Approximate values from a learned model.

crystal  space group  case  functional  remark  result
manganese cobalt germanide Mn9CoGe4  I222, orthorhombic  (011)-oriented surface  ML-DFT (r2SCAN)  -  workfunction 4.1 eV
InAlAs2 covered by a-Ta2O5  -  -  ML-r²SCAN with hybrid band edges  a learned potential made the glass; this method failed a lab check  conduction band offset (insulator relative to the semiconductor) 0.9 eV
hafnium gallium bismuth nitride Hf7GaBi2N2  I4/mmm, tetragonal  (110)-oriented surface  ML-r²SCAN+rVV10  -  workfunction 3.7 eV
potassium ruthenium antimonide KRu2Sb2  I4/mmm, tetragonal  -  ML-r²SCAN+rVV10  -  estimated energy gap 0.0 eV